compound	space group	case	method	remark	result
Fe<sub>7</sub>Mn<sub>2</sub>Y<sub>3</sub> (10-11)	R-3m	-	ML-r2SCAN meta-GGA	-	work function 2.94 eV
AlAsO<sub>4</sub>·H<sub>2</sub>O (001)	P-1	from the bulk band edges	ML-r2SCAN meta-GGA	-	ionization potential 8.24 eV
TiPmGe<sub>3</sub> (150)	Cmcm	-	ML-r2SCAN meta-GGA	-	work function 4.04 eV
Sr2Ag2SeS2	C2/m	-	ML-r2SCAN+rVV10	without LO-TO splitting	highest zone-center phonon 259 cm-1
RuNa<sub>2</sub>O<sub>3</sub>	C2/m	-	ML-r2SCAN meta-GGA	-	bulk modulus 113 GPa
Fe<sub>2</sub>TcF<sub>8</sub>	C2/m	-	ML-HSE06 hybrid DFT	-	estimated band gap 1.91 eV
Ga<sub>2</sub>MgSiAs<sub>4</sub>	I-42m	Fe<sub>Ga</sub>, under the most favorable growth conditions for the defect	ML-r2SCAN with HSE06 band edges	further charges may be stable	formation energy with Fermi level in mid gap 0.99 eV
K2RuOF4	Pbam	-	ML-r2SCAN meta-GGA	-	hole mass 14.6 m_e
InSiPS	Pmn2<sub>1</sub>	-	ML-r2SCAN+rVV10	-	shear modulus 24.3 GPa
monoclinic Y<sub>2</sub>SiO<sub>5</sub>(10-1)/zircon GdVO<sub>4</sub>(100)	-	-	ML-r2SCAN+rVV10	this method failed a lab check	work of separation 1.35 J/m²
SnBa<sub>2</sub>TeSe<sub>4</sub>	Pm	Cl<sub>Se</sub>	ML-DD-RSH-CAM	further charges may be stable	transition level above valence band (+1/0) 1.08 eV
CdMg<sub>4</sub>S<sub>5</sub> (11-20)	R3m	-	ML-r2SCAN meta-GGA	-	ionization potential 6.34 eV
Cd6Te6Mo3WSe8	P-1	-	ML-r2SCAN+rVV10	-	estimated band gap 0.37 eV
Cr<sub>2</sub>Mg<sub>3</sub>As<sub>2</sub>O<sub>6</sub>Cl<sub>6</sub>	C2/c	-	ML-G0W0 with spin-orbit coupling	-	estimated band gap 4.15 eV
ThAgAsO	R-3m	-	ML-r2SCAN meta-GGA	-	electron effective mass 0.47 m_e
MoSn<sub>4</sub>Cu<sub>2</sub>TaO<sub>16</sub>	Pca2<sub>1</sub>	-	ML-r2SCAN+U	-	electron effective mass 3.7 m_e